Estimated by a model fitted to DFT

Crystal, Functional, Work of separation [J/m²]
tetragonal CuInSe2(110) on top of cubic Cu3NbSe4(110), surrogate r²SCAN+rVV10, 0.69
Pm-3m NiAl(110) on R-3m Ti5Al2C3(0001), surrogate r²SCAN+rVV10, 4.17